Estimates, from a fitted model

Columns: ML-estimated refractive index; ML-estimated volume per atom [Å³]
ZrBaSi2O7 1.73 14.0
ZnB4O6F2 1.55 9.9
FeRbS2O20H24 1.49 9.7
BeLi2Cl4 1.60 19.7
AlNbTaTmO8 2.12 11.3
SrGe2Bi2O8 2.02 15.1
CsAlS2O8 1.55 14.6
VNa2O3F [Pnma, No. 62] 1.65 13.6
Al2Li2Si7O18 1.52 12.9
AgYSe2 2.78 25
SiNF 1.68 11.8
Eu4F6Te 1.87 18.8
MnGdLiO4 2.31 10.7
Bi8Cs2O13 2.27 19.3
H3AsO4 1.56 10.6
LaCN2Br [P2_1/m, No. 11] 2.09 17.2